Approximate values: calculated results with some random noise added.

Next is diffusion of Sc-site Ga via Sc vacancies in bixbyite Sc2O3 (Ia-3, No. 206, q = -3), where approximate hybrid DFT (HSE06) puts the three-dimensional migration energy at about 1.9 eV.
For reference, the approximate DFT (r2SCAN) three-dimensional migration energy for La hopping between interstitial positions in diamond-cubic Si (Fd-3m, No. 227, q = +3) (remark: At the highest saddle the closed shell isn't the lowest electronic state; If the spin changes on the way, to 2 unpaired electrons, the barrier in r2SCAN could be as low as 0.94 eV; If the spin changes on the way, to 2 unpaired electrons, the barrier in HSE06 could be as low as 1.17 eV) is 1.61 eV.
Entry for diffusion of O-site N via O vacancies in wurtzite ZnO (P63mc, No. 186, q = +1): approximate hybrid DFT (HSE06) E_m in the (0 0 1) plane = 1.19 eV.
The approximate DFT (r2SCAN) prediction for the E_m in the (0 0 1) plane of Cl hopping between interstitial positions in wurtzite BeO (P63mc, No. 186, q = +1) is 1.5 eV.
Here the E_m in the (1 1 1) plane for As migration by the interstitial mechanism in CaF2 (Fm-3m, fluorite-type, charge -1) is given by approximate hybrid DFT (HSE06) as about 0.02 eV.
With the approximate DFT (r2SCAN) functional, the three-dimensional migration energy for As hopping between interstitial positions in bixbyite Sc2O3 (Ia-3, No. 206, q = +5) (remark: r2SCAN's barrier changed by -0.57 eV from the smaller supercell to the larger, so it may not be converged in the cell's size) works out to about 1.31 eV.
Checked the approximate hybrid DFT (HSE06) three-dimensional migration energy for Ni migration by the interstitial mechanism in Cu2O (Pn-3m, cuprite, charge 0) (remark: At the highest saddle the closed shell isn't the lowest electronic state) and got 0.72 eV.
At the approximate DFT (r2SCAN) level, the migration barrier E_m in the [0 1 0] direction for Zn hopping between interstitial positions in θ-Al2O3 (C2/m, No. 12, q = +2) is about 0.61 eV.
Here the three-dimensional migration energy for N migration by the vacancy mechanism in Si (Fd-3m, diamond-cubic, on Si's site, paired with a vacancy of Si, charge -1, unpaired electrons: 2) is given by approximate DFT (r2SCAN) as 3.03 eV.
